Estimated by a model fitted to DFT

crystal & method & remark & work of separation [J/m²] \\
\hline
hexagonal MoSe$_2$(0001) with a cubic KMgF$_3$(100) overlayer & estimated r2SCAN+rVV10 & - & 0.37 \\
Fm-3m Au(111) on R-3m Pt2Te3(0001) & estimated r2SCAN+rVV10 & - & 1.04 \\
cubic ErNiSb(110) with a cubic HfRu(110) overlayer & estimated r2SCAN+rVV10 & this method failed a lab check: work of separation & 3.31 \\
Zr(0001)/C54-structured TiSi$_2$(010) interface & estimated r2SCAN+rVV10 & this method has passed no lab check, and failed one on pairs that react & 3.74 \\
α-Ti$_3$AlC$_2$(0001) with an anti-ThCr2Si2-type Gd$_2$BiO$_2$(101) overlayer & estimated r2SCAN+rVV10 & - & 2.99 \\
tetragonal SnO$_2$(110) with a hexagonal YSi$_2$(10$\bar{1}$0) overlayer & estimated r2SCAN+rVV10 & this method failed a lab check: work of separation & 1.35 \\
tetragonal SnF$_4$(001) with a tetragonal MoO$_2$(100) overlayer & estimated r2SCAN+rVV10 & this method failed a lab check: work of separation & 0.23 \\
Pm-3m SrTiO3(110) on R-3m Bi2Te3(0001) & estimated r2SCAN+rVV10 & - & 0.28 \\
orthorhombic Ca$_2$SiO$_4$(100) with a rhombohedral RbSmSe$_2$(10$\bar{1}$1) overlayer & estimated r2SCAN+rVV10 & - & 0.81 \\
cubic LaMg$_2$(111) with a trigonal TiSe$_2$(0001) overlayer & estimated r2SCAN+rVV10 & - & 2.03 \\
P-3m1 TiTe2(0001) on Pm-3m MgPd(111) & estimated r2SCAN+rVV10 & - & 1.31 \\
P63/mmc Ti2GaN(10-10) on Fd-3m Si(110) & estimated r2SCAN+rVV10 & this method failed a lab check: work of separation & 1.72 \\